Estimates for ideal, clean interfaces

{"formula": "film of monoclinic CuAl(11-2) on β-KBiS2(10-14)", "xc": "ML-r²SCAN+rVV10", "remark": "this method failed a lab check: work of separation", "interfacial work of separation [J/m²]": 1.01}
{"formula": "film of rhombohedral MoS2(0001) on trigonal BaMg2P2(0001)", "xc": "ML-r²SCAN+rVV10", "interfacial work of separation [J/m²]": 0.43}